{"formula": "Cs₈Sb₂Se", "sg": "Immm", "xc": "ML-HSE06", "estimated band gap [eV]": 1.12}